Values estimated by a neural network for known or invented materials (not first-principles results).

ordered Mg₀.₅Zn₀.₅Te₀.₅Se₀.₅ [P6₃/mmc, #194], F_Te center, in the growth that favours it most / ML-r2SCAN with HSE06 band edges (remark: further charges may be stable) / ΔH_f (E_F = E_VBM + E_g/2): 1.58 eV
La8SiIn5 [I-4] / ML-r2SCAN+rVV10 / formation enthalpy: -0.58 eV per atom